Estimated by a model fitted to DFT

Compound	Method	Remark	Result
Tl(0001) in contact with Si-terminated X1 oxyorthosilicate-structured La2SiO5(010)	ML-predicted r²SCAN+rVV10	this method failed a lab check: a work of adhesion's change between two substrates	separation work 0.45 J/m^2
Pnma Cr3C2(001) on P6/mmm YB2(11-20)	ML-predicted r²SCAN+rVV10	-	ideal work of separation (W_sep) 3.61 J/m^2